ML-r2SCAN gives Nb14MoIn (space group No. 123) an estimated VBM–CBM gap of 0.00 eV.